Properties predicted by machine learning for known or invented materials.

Compound, Space group, Functional, Remark, Result
cubic sodium tetrathioantimonate (110), -, ML-r2SCAN, -, surface energy 0.31 J/m²
Pr3YbO6, "R-3, no. 148", ML-r2SCAN, 4f levels left out, predicted band gap Eg 1.09 eV
Sr3Ca18YMg7, Pm, ML-r2SCAN, -, formation energy 0.00 eV/atom
Mn solute in Cu at 500 K, -, ML-r2SCAN, -, free energy of solute segregation to grain boundaries -0.24 eV